{"compound": "InxGa1−xP (x = 0.125)/AlAs1−xSbx (x = 0.1875) heterojunction (substrate: GaAs(110))", "method": "ML-HSE06 + SOC", "estimated second layer's gap [eV]": 1.43}
{"compound": "Sr3Fe3In8", "space_group": "Immm", "method": "ML-r2SCAN meta-GGA", "colour CIELAB (L*)": 79.9}